Surrogate-model predictions

alpha-quartz SiO2 (space group P3221, no. 154), pair made of a vanadium interstitial defect and zirconium on the silicon site
functional: ML-estimated HSE
binding energy (positive if they attract) (Zr_Si(0) + vanadium_i(+2) → Zr_Si–vanadium_i(+2)): 0.3 eV

ZrO2, Co_int in the 0 charge state, monoclinic
functional: ML-predicted HSE06
migration barrier: 1.88 eV

α-GaN, Ca_Ga substitutional defect adjacent to interstitial Ni
functional: surrogate HSE06
binding energy (positive if they attract) (Fermi level at mid-gap): 0.9 eV

rutile TiO2, single Si atom replacing Ti and substitutional Si on the Ti site side by side
functional: surrogate HSE06
stabilization energy of the pair in Si_Ti(0) + Si_Ti(0) → Si_Ti–Si_Ti(0): 0.1 eV

4H-SiC, one Cl atom in an interstitial position immediately neighbouring K at an interstitial site
functional: estimated HSE06
fixed-charge binding energy (q = +2): -0.03 eV

zinc-blende GaP, 1NN complex of substitutional S on the P site with the V_Ga defect
functional: surrogate HSE06
reaction energy gain for S_P(+1) + v_Ga(-1) → S_P–v_Ga(0): 1.17 eV

tetragonal SrTiO3, nearest-neighbor pair of C replacing an O atom and a Br atom occupying an O site
functional: estimated HSE06
binding energy associated with Br_O(+1) + C_O(0) → Br_O–C_O(+1): 0.3 eV

rutile SnO2 (space group P42/mnm), Zn_Sn substitutional defect paired with an extra K atom between lattice sites at nearest-neighbour distance
functional: estimated HSE06
remark: shallow levels aren't counted
ε(0/-1) − E_V: 0.87 eV

hexagonal La2O3 (space group P-3m1), C substituting for O in the first coordination shell of P on the O sublattice
functional: ML-HSE06
neutral-state association energy: 2.36 eV

MgO (space group Fm-3m), Y on the Mg site paired with a Mg vacancy carrying total charge -1, rock-salt
functional: ML-predicted r2SCAN
migration barrier: 2.79 eV

zinc-blende GaSb, 0 state of vacancy-mediated Ge_Ga (V_Ga partner)
functional: surrogate HSE06
energy barrier for diffusion (excluding formation): 1.7 eV

α-Al2O3, C_i defect as a nearest neighbour of one Fe atom in an interstitial position
functional: estimated HSE06
remark: shallow levels aren't counted
transition level below conduction band (+1/0): 3.64 eV

HfZrO4 (space group Pc), In on Hf's site next to interstitial H, an ordered alloy
functional: estimated HSE06
remark: shallow levels aren't counted
transition level below conduction band (0/-2): 1.41 eV

monoclinic HfO2 (space group P21/c), Si in place of one O atom beside a Ca_Hf substitution
functional: ML-predicted HSE06
remark: shallow levels aren't counted
transition level for +2/0 relative to the VBM: 3.16 eV

alpha-quartz GeO2 (space group P3121), Ga_Ge-Zn_Ge pair
functional: surrogate HSE06
binding energy (attraction positive) for Ga_Ge(-1) + Zn_Ge(0) → Ga_Ge–Zn_Ge(-1): 0.68 eV

monoclinic Ga2O3, complex of Ti on the Ga sublattice and substitutional As on the Ga site at nearest-neighbour separation
functional: ML-predicted HSE06
remark: shallow levels aren't counted
ε(+3/+1) above the valence band maximum: 2.51 eV

ZB InP, Se on P's site next to Ti on In's site
functional: ML-predicted HSE06
remark: shallow levels aren't counted
+2/+1 level, VBM-referenced: 0.47 eV

wurtzite AlN, Ge substituting for Al paired with Nb substituting for Al at nearest-neighbour distance
functional: ML-HSE06
remark: shallow levels aren't counted
-1/-2 level below the conduction band minimum: 0.14 eV

wurtzite BeO, substitutional Sc on the Be sublattice beside an Ag atom occupying a Be site
functional: ML-estimated HSE06
binding energy (Fermi level at the conduction band's bottom): 0.33 eV

rhombohedral LaAlO3, interstitial Fe next to the Hf-on-La substitution
functional: surrogate HSE06
Fermi-level-dependent binding energy at the conduction band's bottom: 0.7 eV

cubic BN, Ag on B's site next to P on B's site
functional: ML-estimated HSE06
charge-conserving binding energy for Ag_B(0) + P_B(+2) → Ag_B–P_B(+2): 0.54 eV

CaF2 (space group Fm-3m), W on the Ca sublattice directly beside Te occupying one F site
functional: estimated HSE06
fixed-charge binding energy (q = -2): 0.96 eV

germanium, S_Ge-O_i pair
functional: estimated HSE06
binding energy (Fermi level at the conduction band's bottom): 0.62 eV

zinc-blende GaAs, Hf at a site normally held by Ga directly beside the H interstitial
functional: ML-HSE06
complex binding energy for total charge +2: -0.2 eV

Ti, K(Ti) diffusing via V(Ti), hcp
functional: surrogate r2SCAN
hopping barrier for long-range diffusion: 1.21 eV

zinc-blende AlAs, Sn on the Al site next to a C atom at an interstitial site
functional: ML-predicted HSE06
remark: shallow levels aren't counted
transition level for 0/-1 relative to the VBM: 1.17 eV

diamond cubic Si (space group Fd-3m), nearest-neighbor pair of antimony on the silicon site and a niobium atom occupying a silicon site
functional: ML-estimated HSE06
binding energy for all-neutral constituents: 0.36 eV

bixbyite In2O3 (space group Ia-3), 1NN complex of an extra F atom between lattice sites with the Br_O substitutional defect
functional: estimated HSE06
remark: shallow levels aren't counted
thermodynamic +3/+2 level above the valence band: 0.13 eV

wurtzite ZnO, Be_Zn substitution paired with an In atom occupying a Zn site
functional: ML-predicted HSE06
binding energy (positive if they attract) (Be_Zn(0) + In_Zn(+1) → Be_Zn–In_Zn(+1)): 0.09 eV

2H-MoS2 (space group P63/mmc), complex of B at a Mo site and a Ti atom occupying a Mo site
functional: ML-HSE06
neutral-state association energy: 0.56 eV

CuAu-type InGaAs2, Na interstitial beside B at an In site, an ordered alloy
functional: ML-predicted HSE06
binding energy of the +1 complex: -0.08 eV

2H-WSe2, complex of Ta replacing a W atom and Ti replacing a W atom
functional: ML-HSE06
energy released by the reaction Ta_W(-1) + Ti_W(-2) → Ta_W–Ti_W(-3): -1.03 eV